Values estimated by a neural network for known or invented materials (not first-principles results).

Task: estimate the ML-r2SCAN+rVV10 result for amorphous Sc53Zr25Hf22 oxide (remark: a learned potential made the glass).
Answer: Young's modulus 142 GPa

Q: What does ML-r2SCAN+U give for HfV4BiAsO10 in I4_1md?
A: The energy of formation is -2.36 eV per atom.

Q: What does ML-DFT-r2SCAN give for KRbNb2Tl4O8 in Pmn21?
A: The electronic permittivity is 3.85.

Q: What does ML-DFT-r2SCAN give for Sr4Sn11NbO16 in P1?
A: The estimated band gap is 0.58 eV.

Q: What does an ML model of the study of adsorption in HSE06+D4 (starting from r2SCAN's structures) give for the ordered Cs0.5Li0.5Ge(110) surface in Fd-3m?
A: The adsorption energy of OH by HSE06+D4 is -1.04 eV.

Q: What does ML-DFT-r2SCAN give for Mg2ZnS3 in P3m1 (remark: without LO-TO splitting)?
A: The top optical phonon is 377 cm⁻¹.

Task: estimate the ML-r2SCAN+rVV10 with HSE06 band edges result for Pm-3m LaB6(111) on I41/a BaAu2O4(110) (remark: this method failed a lab check).
Answer: electron barrier 1.14 eV

Task: estimate the ML-r2SCAN+rVV10 result for Te0.64Sc0.26Al0.1O1.82 glass (remark: a learned potential made the glass).
Answer: formation energy -1.89 eV/atom

Q: What does ML-DFT-r2SCAN give for BiGaO3 in Cmcm?
A: The mean linear thermal expansion at 300 K is 9.7 ppm/K.

Q: What does ML-r2SCAN+rVV10 with HSE06 band edges give for the arsenic(0001)–single-layer antimony telluride interface (remark: this method failed a lab check)?
A: The electron barrier is -0.11 eV.

Q: What does ML-r2SCAN+rVV10 give for the (001) surface of MgGe4Te5 in I4/m?
A: The ionization potential is 4.62 eV.

Q: What does ML-r2SCAN+rVV10 with HSE06 band edges give for Im-3m W(110) on Pbcn BiVO4(010) (remark: this method failed a lab check)?
A: The electron barrier is 0.43 eV.

Q: What does ML-r2SCAN+rVV10 with HSE06 band edges give for a D022 NbGa3(101) contact on tetragonal calcium peroxide (001) (remark: this method failed a lab check)?
A: The electron barrier is 3.24 eV.

Task: estimate the ML-r2SCAN+rVV10 with HSE06 band edges result for Sr(111) on LiGaO2(100) (β-NaFeO2 structure).
Answer: electron barrier 0.71 eV

Task: estimate the ML-DFT-r2SCAN result for BaLa2N6 in P-3m1.
Answer: estimated band gap 0.00 eV

Q: What does ML-r2SCAN+rVV10 give for Fr2ZrBr6 in Fm-3m (remark: without LO-TO splitting)?
A: The top optical phonon is 221 cm⁻¹.